Surrogate-model predictions

Q: What does ML-HSE06 give for the F_i-H_i complex in monoclinic Ga2O3?
A: The binding energy (positive if they attract) (F_i(0) + H_i(+1) → F_i–H_i(+1)) is 0.29 eV.

Q: What does estimated HSE06 give for the first-neighbour pair formed by As occupying one Si site and Br substituting for C in 4H-SiC (P63mc)?
A: The charge-neutral pair binding energy is 1.48 eV.

Q: What does ML-predicted HSE06 give for an interstitial Cu atom paired with As at a site normally held by Si at nearest-neighbour distance in alpha-quartz SiO2 (P3221)?
A: The reaction energy gain for As_Si(-1) + Cu_i(+1) → As_Si–Cu_i(0) is 2.2 eV.

Task: estimate the estimated HSE06 result for a nearest-neighbor pair of a Cl_i interstitial and a Fe atom occupying a Ge site in quartz-type GeO2.
Answer: fixed-charge binding energy (q = 0) 1.8 eV